Calculated results with some random noise added

Task: estimate the approximate HSE06 result for the nearest-neighbour pair of Al substituting for Hf and substitutional N on the O site in monoclinic HfO2.
Answer: Fermi-level-dependent binding energy at the conduction band's bottom -0.47 eV